formula	functional	valence offset (film less substrate) [eV]
KZnF3(110)/LaVO4(010) interface, coincidence cell 2	ML-r²SCAN+rVV10 with HSE06 band edges	-0.72
RbLaSe2(0001)/Rb2S(111) interface	ML-r²SCAN+rVV10 with HSE06 band edges	-0.05
R-3c Al2O3(0001) on Pmc21 AlGaN2(100) [wurtzite (11-20)]	ML-r²SCAN+rVV10 with HSE06 band edges	-1.89
NaCl(110)/PbSe(110) interface	ML-r²SCAN+rVV10 with HSE06 band edges	-3.41
CoO(100)/PbBr2(101) interface, coincidence cell 2	ML-r²SCAN+rVV10 with HSE06 band edges	2.07
cubic ZrO2(110)/ThCl4(100) interface	ML-r²SCAN+rVV10 with HSE06 band edges	1.22
CdCN2(01-12)/monoclinic Al2O3(100) interface	ML-r²SCAN+rVV10 with HSE06 band edges	1.62
Fm-3m PbS(110) on Pm-3m Mg3NF3(100)	ML-r²SCAN+rVV10 with HSE06 band edges	1.98
KCuO2(110)/Te(10-10) interface	ML-r²SCAN+rVV10 with HSE06 band edges	-1.59
Cu2ZnSiS4(010)/NiF2(100) interface	ML-r²SCAN+rVV10 with HSE06 band edges	3.04
SrO(100)/SrHfO3(001) interface	ML-r²SCAN+rVV10 with HSE06 band edges	0.66
AlN(11-20)/LiTaO3(11-20) interface	ML-r²SCAN+rVV10 with HSE06 band edges	1.33
P21/m ZrS3(001) on Pm-3m BaSnO3(100)	ML-r²SCAN+rVV10 with HSE06 band edges	-0.43
LaLuO3(001)/SiC2N4(111) interface	ML-r²SCAN+rVV10 with HSE06 band edges	0.17
Fm-3m KF(100) on P2/c ScNbO4(11-1)	ML-r²SCAN+rVV10 with HSE06 band edges	-1.82
LaOS(201)/CuGaS2(101) interface	ML-r²SCAN+rVV10 with HSE06 band edges	0.16
IrP3(100)/NiF2(100) interface	ML-r²SCAN+rVV10 with HSE06 band edges	3.57
Bi2Te2Se(0001)/SrTiO3(100) interface	ML-r²SCAN+rVV10 with HSE06 band edges	1.37
I-42d AgGaS2(110) on Fm-3m MgO(100)	ML-r²SCAN+rVV10 with HSE06 band edges	1.16
Li2Te(110)/BaHBr(001) interface	ML-r²SCAN+rVV10 with HSE06 band edges	1.16
LaCuOSe(100)/Zn2V2O7(110) interface	ML-r²SCAN+rVV10 with HSE06 band edges	2.84
P21/c Ba3As14(010) on P-4m2 InGaSb2(100) [zincblende (110)]	ML-r²SCAN+rVV10 with HSE06 band edges	-1.11
ZnSiO3(110)/TeO3(01-12) interface	ML-r²SCAN+rVV10 with HSE06 band edges	0.85
hexagonal MoTe2(0001)/BaMoO4(001) interface	ML-r²SCAN+rVV10 with HSE06 band edges	2.88